Within ML-DFT-r2SCAN, MgCdS2 (space group P-4m2) is found to have an integrated intensity of the strongest infrared absorption band of 553 km/mol.

Within ML-r2SCAN+U and HSE06, tetragonal GaHfSbO₆ (space group P4₂nm) is found to have an integrated intensity of the strongest infrared absorption band of 2189 km/mol.

Within ML-DFT-r2SCAN, monoclinic BaP₂O₆ (space group C2/m) is found to have an integrated intensity of the strongest infrared absorption band of 1480 km/mol.

orthorhombic Sc₃MgLaO₇ (space group Cmme) was studied in ML-DFT-r2SCAN, where its integrated intensity of the strongest infrared absorption band equals 1952 km/mol.

Within ML-r2SCAN+U and HSE06, ScMoO4 (space group Cmmm) is found to have an integrated intensity of the strongest infrared absorption band of 3163 km/mol.

Within ML-r2SCAN+rVV10 and r2SCAN, monoclinic C₁₂Li₂₄Br₂MgN₆O₇ (space group C2) is found to have an integrated intensity of the strongest infrared absorption band of 4032 km/mol.

Within ML-DFT-r2SCAN, orthorhombic GaNaH₄ (space group Pnma) is found to have an integrated intensity of the strongest infrared absorption band of 866 km/mol.

MgNd2O4 (space group R3c) was studied in ML-DFT-r2SCAN, where its integrated intensity of the strongest infrared absorption band equals 1209 km/mol.

monoclinic Sn₃Ca₃Li₂Na₄S₁₂ (space group Pc) was studied in ML-r2SCAN and HSE06, where its integrated intensity of the strongest infrared absorption band equals 659 km/mol.

Within ML-DFT-r2SCAN, trigonal Li₁₄As₂O₃N₆ (space group P3̄) is found to have an integrated intensity of the strongest infrared absorption band of 3733 km/mol.

Ge2WBr8 (space group P-1) was studied in ML-r2SCAN+U+rVV10 and HSE06, where its integrated intensity of the strongest infrared absorption band equals 434 km/mol.

Within ML-r2SCAN+rVV10 and r2SCAN, monoclinic TlBr₂ (space group C2/m) is found to have an integrated intensity of the strongest infrared absorption band of 71 km/mol.

Na2CaSc2Cr2MoF17 (space group P-1) was studied in ML-r2SCAN+U and HSE06, where its integrated intensity of the strongest infrared absorption band equals 1164 km/mol.

tetragonal WLi₃O₄Cl (space group P4/nmm) was studied in ML-DFT-r2SCAN, where its integrated intensity of the strongest infrared absorption band equals 1684 km/mol.

monoclinic PdLi₂As₂O₇ (space group C2/c) was studied in ML-DFT-r2SCAN, where its integrated intensity of the strongest infrared absorption band equals 1300 km/mol.

Within ML-r2SCAN+rVV10 and r2SCAN, cubic TaAg₃Te₄ (space group P4̄3m) is found to have an integrated intensity of the strongest infrared absorption band of 87 km/mol.

Within ML-DFT-r2SCAN, CdB2O4 (space group R3c) is found to have an integrated intensity of the strongest infrared absorption band of 2003 km/mol.

CaP2Se3S3 (space group R3) was studied in ML-r2SCAN+rVV10 and r2SCAN, where its integrated intensity of the strongest infrared absorption band equals 1217 km/mol.

triclinic C₁₁H₁₄N₃O₅P (space group P1̄) was studied in ML-DFT-r2SCAN, where its integrated intensity of the strongest infrared absorption band equals 3143 km/mol.

monoclinic Ga₈Zn₂P₈SeS (space group P2₁/m) was studied in ML-DFT-r2SCAN, where its integrated intensity of the strongest infrared absorption band equals 1241 km/mol.

Within ML-r2SCAN and HSE06, tetragonal ZrY₂SeO₇ (space group I4₁/a) is found to have an integrated intensity of the strongest infrared absorption band of 2726 km/mol.

Li5Mn3Fe3B4O15 (space group P3) was studied in ML-r2SCAN+U and HSE06, where its integrated intensity of the strongest infrared absorption band equals 4877 km/mol.

tetragonal Ba₂O₃ (space group P4̄2₁m) was studied in ML-DFT-r2SCAN, where its integrated intensity of the strongest infrared absorption band equals 594 km/mol.

MgCl2 (space group R-3m) was studied in ML-r2SCAN+U+rVV10 and HSE06, where its integrated intensity of the strongest infrared absorption band equals 544 km/mol.

triclinic Sr₆MnInN₆O₁₈ (space group P1̄) was studied in ML-r2SCAN+U and HSE06, where its integrated intensity of the strongest infrared absorption band equals 3771 km/mol.

trigonal Mg₂LiO₂F (space group P3̄m1) was studied in ML-r2SCAN+U and HSE06, where its integrated intensity of the strongest infrared absorption band equals 1127 km/mol.

rhombohedral GaIn₁₆Sc₁₅O₄₈ (space group R3) was studied in ML-DFT-r2SCAN, where its integrated intensity of the strongest infrared absorption band equals 6754 km/mol.

Within ML-r2SCAN+U and HSE06, orthorhombic W₂Ti₅O₁₂ (space group Pmn2₁) is found to have an integrated intensity of the strongest infrared absorption band of 3442 km/mol.

Within ML-r2SCAN+U and HSE06, rhombohedral V₂Co₂CaO₈ (space group R3̄) is found to have an integrated intensity of the strongest infrared absorption band of 4966 km/mol.

Within ML-r2SCAN+rVV10 and r2SCAN, orthorhombic GeS (space group Cmc2₁) is found to have an integrated intensity of the strongest infrared absorption band of 335 km/mol.

Sc3CuSiS7 (space group P63) was studied in ML-DFT-r2SCAN, where its integrated intensity of the strongest infrared absorption band equals 1609 km/mol.

trigonal Y₂O₂S (space group P3̄m1) was studied in ML-DFT-r2SCAN, where its integrated intensity of the strongest infrared absorption band equals 1944 km/mol.